Surrogate-model predictions

Task: estimate the ML-estimated HSE06 result for the 1NN complex of Nb on the Zr sublattice with Sn on the Zr sublattice in monoclinic ZrO2.
Answer: fixed-charge binding energy for Nb_Zr(+1) + Sn_Zr(0) → Nb_Zr–Sn_Zr(+1) 0.12 eV

Q: What does estimated r2SCAN give for vacancy-mediated W diffusion in In2O3 (Ia-3) (bixbyite, on In's site, paired with a vacancy of In, charge 0)?
A: The migration barrier is 3.3 eV.

Q: What does estimated HSE06 give for Lu on the Zr sublattice in the first coordination shell of Br on the O sublattice in zircon-type ZrSiO4?
A: The binding energy of the neutral pair is 5.97 eV.

Task: estimate the surrogate HSE06 result for a F atom at an interstitial site beside Li on the Al site in alpha-Al2O3 (R-3c) (remark: shallow levels aren't counted).
Answer: energy of the +2/+1 transition above the valence band top 0.41 eV

Q: What does ML-HSE06 give for the V_Hf defect as a nearest neighbour of the Mo_Hf substitutional defect in HfO2 (Pca21) (remark: shallow levels aren't counted)?
A: The +2/+1 ionization level above the VBM is 1 eV.

Task: estimate the surrogate HSE06 result for a nearest-neighbor pair of a Cl interstitial and an In_Si substitution in zircon-type HfSiO4 (remark: shallow levels aren't counted).
Answer: 0/-1 level relative to the VBM 3.73 eV

Q: What does estimated HSE06 give for a vacancy left by a missing O atom immediately neighbouring an extra Mn atom between lattice sites in wurtzite ZnO (remark: shallow levels aren't counted)?
A: The +2/+1 charge-state transition energy above the VBM is 1.66 eV.

Task: estimate the surrogate HSE06 result for Se on N's site next to a vacancy of N in wurtzite AlN (remark: shallow levels aren't counted).
Answer: (+4/+3) level measured from the valence band maximum 0.42 eV

Q: What does ML-predicted HSE06 give for aluminum replacing a carbon atom next to an extra, interstitial oxygen atom in diamond?
A: The fixed-charge binding energy (q = -3) is 0.01 eV.

Q: What does surrogate HSE06 give for the first-neighbour pair formed by one As atom in place of a host O atom and a single Ti atom replacing Ge in alpha-quartz GeO2 (P3121) (remark: shallow levels aren't counted)?
A: The E(+4/+3) − E_VBM is 0.55 eV.

Q: What does surrogate r2SCAN give for Mn hopping via vacancies in GaN (P63mc) (wurtzite, on Ga's site, paired with a vacancy of Ga, charge -3)?
A: The rate-limiting migration barrier is 2.07 eV.

Q: What does ML-r2SCAN give for the I_C-V_C pair, q = +1 in 4H-SiC?
A: The activation energy for migration is 4.88 eV.

Task: estimate the estimated HSE06 result for Si at an interstitial site next to the C-on-Si substitution in diamond cubic Si (Fd-3m).
Answer: binding energy associated with C_Si(0) + Si_i(0) → C_Si–Si_i(0) 1.39 eV

Task: estimate the ML-predicted HSE result for interstitial O next to interstitial vanadium (V, which isn't a vacancy) in beta-Ga2O3 (C2/m) (remark: shallow levels aren't counted).
Answer: transition level below conduction band (+1/0) 1.13 eV

Task: estimate the estimated r2SCAN result for the -1 state of As_int in LaAlO3 (rhombohedral).
Answer: kinetic barrier to long-range diffusion 1.02 eV

Q: What does estimated HSE06 give for a complex of substitutional indium on the tin sublattice and a copper interstitial in rutile SnO2?
A: The fixed-charge binding energy (q = +2) is 1.18 eV.

Task: estimate the ML-estimated HSE06 result for a complex of In substituting for W and W replacing a Se atom in 2H-WSe2 (P63/mmc).
Answer: binding energy (positive if they attract) (Fermi level at the valence band's top) 0.3 eV

Task: estimate the ML-estimated HSE06 result for Be on Ga's site next to interstitial C in zinc-blende GaAs (F-43m).
Answer: pair binding energy (Be_Ga(-1) + C_i(+1) → Be_Ga–C_i(0)) 0.96 eV

Task: estimate the ML-HSE06 result for Ba at a site normally held by Mg and a single B atom replacing Mg side by side in MgO (Fm-3m).
Answer: defect-pair binding energy for B_Mg(+1) + Ba_Mg(+1) → B_Mg–Ba_Mg(+2) 0.82 eV

Task: estimate the ML-HSE06 result for one P atom in place of a host W atom directly beside a vacancy on the W sublattice in bulk 2H-WS2 (remark: shallow levels aren't counted).
Answer: ε(-2/-3) − E_V 1.3 eV

Q: What does estimated HSE06 give for the nearest-neighbour pair of substitutional Be on the B site and Nb on the B sublattice in h-BN (remark: shallow levels aren't counted)?
A: The transition level above valence band (0/-1) is 3.69 eV.

Task: estimate the ML-estimated HSE06 result for the Fe_La substitutional defect in the first coordination shell of one C atom in place of a host O atom in hexagonal La2O3.
Answer: binding energy for C_O(+6) + Fe_La(0) → C_O–Fe_La(+6) 1.2 eV

Q: What does ML-estimated r2SCAN give for S on interstitial sites in the 0 charge state in orthorhombic YF3?
A: The migration barrier is 0.59 eV.

Task: estimate the ML-HSE06 result for an extra, interstitial Li atom beside a Co interstitial in germanium.
Answer: Fermi-level-dependent binding energy at the valence band's top -0.18 eV

Task: estimate the ML-estimated r2SCAN result for the H interstitial [-1] in SiO2 (α-quartz).
Answer: migration barrier 0.83 eV

Task: estimate the surrogate HSE06 result for substitutional La on the Zn sublattice next to an extra, interstitial Cr atom in zinc-blende ZnSe.
Answer: stabilization energy of the pair in La_Zn(+1) + Cr_i(0) → La_Zn–Cr_i(+1) 0.25 eV

Q: What does estimated HSE06 give for the I_N-Mg_Si complex in beta-Si3N4?
A: The binding energy (positive if they attract) (I_N(+2) + Mg_Si(-2) → I_N–Mg_Si(0)) is 3.1 eV.